Estimated by a model fitted to DFT

{"formula": "TiW(111) [Fd-3m] [bcc (111)] with a NbC(100) [Fm-3m] overlayer", "xc": "ML-estimated r2SCAN+rVV10", "interfacial work of separation [J/m²]": 3.78}
{"formula": "R-3m LiPb(11-20) on Pm-3m BaMoO3(100)", "xc": "ML-estimated r2SCAN+rVV10", "interfacial work of separation [J/m²]": 1.29}
{"formula": "PbS(110) [Fm-3m] with a Ba3P4(110) [Fdd2] overlayer", "xc": "ML-estimated r2SCAN+rVV10", "interfacial work of separation [J/m²]": 0.85}
{"formula": "OsP2(101) [Pnnm] with a CoO(100) [Fm-3m] overlayer", "xc": "ML-estimated r2SCAN+rVV10", "interfacial work of separation [J/m²]": 1.27}
{"formula": "Th3Sb4(110) [I-43d] with a Hf5Ge3(10-10) [P63/mcm] overlayer", "xc": "ML-estimated r2SCAN+rVV10", "remark": "this method failed a lab check: work of separation", "interfacial work of separation [J/m²]": 2.44}
{"formula": "Mo3Al2C(100) [P4132] with a Ta4N5(001) [I4/m] overlayer", "xc": "ML-estimated r2SCAN+rVV10", "interfacial work of separation [J/m²]": 3.78}
{"formula": "Sn(100) on Si-ended La2SiO5(010) (X1 oxyorthosilicate structure)", "xc": "ML-estimated r2SCAN+rVV10", "remark": "this method failed a lab check: a work of adhesion's change between two substrates", "interfacial work of separation [J/m²]": 0.47}
{"formula": "GaSb(110) [F-43m] with a W(110) [Im-3m] overlayer", "xc": "ML-estimated r2SCAN+rVV10", "remark": "this method failed a lab check: work of separation", "interfacial work of separation [J/m²]": 2.59}